Calculated results with some random noise added

According to approximate HSE06, an empty Ge lattice site adjacent to Si substituting for Ge in alpha-Ge has a binding energy (positive if they attract) (Si_Ge(0) + v_Ge(-2) → Si_Ge–v_Ge(-2)) of -0.48 eV.
At the approximate HSE06 level, Al on the Si site next to a C vacancy in 3C-SiC (remark: Al_Si(0) may not be converged) shows a Fermi-level-dependent binding energy at the valence band's top of 1.77 eV.
According to approximate r2SCAN, diffusing W interstitials, q = +6 in bixbyite Sc2O3 (remark: r2SCAN's barrier changed by -1.05 eV from the smaller supercell to the larger, so it may not be converged in the cell's size; In r2SCAN a form with the displaced host atom further from the guest, or the host further rearranged, lies up to 1.3 eV below the lowest compact form) has a migration energy (in all three dimensions) of 2.74 eV.
According to approximate r2SCAN, Y(Al) diffusing via V(Al) in the -3 charge state in α-Al2O3 has a long-range migration barrier (in all three dimensions) of 2.51 eV.
According to approximate HSE06, Ga on Zr's site next to Y on Zr's site in monoclinic ZrO2 has a binding energy of the pair in charge state -2 of 0.57 eV.
According to approximate HSE06, a vacancy of Ge next to a vacancy of O in rutile GeO2 (space group P42/mnm) (remark: v_Ge–v_O can rearrange into a lower defect; v_Ge(0) can rearrange into a lower defect; the host may rearrange around v_Ge(0); v_Ge can rearrange into a lower defect) has a binding energy for all-neutral constituents of 5.77 eV.
At the approximate HSE06 level, a vacancy on the O sublattice next to Si substituting for Hf in monoclinic HfO2 (space group P21/c) (remark: some electrons of Si_Hf–v_O(-4) may be the host's own; some electrons of Si_Hf(-2) may be the host's own) shows a reaction energy gain for Si_Hf(-2) + v_O(-2) → Si_Hf–v_O(-4) of 1.45 eV.
According to approximate HSE06, the nearest-neighbour configuration of In on the Ga sublattice and one Ga atom in place of a host As atom in zinc-blende GaAs (space group F-43m) has an energy of the 0/-1 transition above the valence band top of 0.54 eV.